Estimates, from a fitted model

# ML-estimated compression modulus [GPa]; ML-estimated shear modulus [GPa]; ML-estimated Debye temperature [K]; ML-estimated melting temperature [K]; ML-estimated thermal conductivity [W/(m K)]
NbCrS4, 49.5 33 313 1400 5.1
HfAsZrTi, 118 65 279 2000 15.2
MoSeO5 (P21/m), 35.2 22 297 780 2.18
NdFeAsO0.79F0.21, 97 48 312 1800 2.70
Ga2PdS4, 37.7 21 260 1300 5.3
NaFeS2O8, 44.7 31 436 940 3.56
AlTl3O3, 31.4 15 170 960 1.34
BaPdO3, 87 31 287 1600 3.78
Mg8As6PbO22, 96 52 497 1500 2.98
Fe3SiC, 204 110 526 1600 6.6
FeTi(OH)6, 68 32 504 770 1.92
Y3Ni5O12, 170 68 501 1700 4.42
Eu2S3, 81 34 264 1800 1.92
TeSb3Br, 30.6 13 161 690 0.66
KI3, 7.3 3.9 97.0 510 0.58
Sr2GdN3O7, 56 24 302 1100 1.33
Ca3Co2S6, 59 26 307 1400 1.96
SrSeF4, 44.1 18 268 880 1.19
In1.425As0.475Mo6Se6, 35.9 18 188 1200 1.47
Na6YbClO4, 48.7 28 383 1400 3.03
Ga1.36Ag0.64Se2.1, 53 20 220 1100 1.01
VCoO4, 85 58 515 1500 5.8
Na3Sr5Sn8P6As9, 43.4 22 237 1100 1.10
Zr3Mn4Si8C2, 163 110 615 1800 6.6
ScHf2O3, 204 110 456 2600 5.4
MgP2N4, 165 100 806 1600 14.5
Ba2BeReO6, 139 60 387 1800 2.93
SrTlGaTe3, 23.5 14 149 1100 0.489
Os4C13Se2O12, 19.0 11 220 820 4.86
Cr2Fe2Cl6O9, 17.6 10 224 520 2.50
K2Ba(SiO3)2, 53 27 361 1400 1.28
CaFeGeO4, 110 44 450 1600 3.01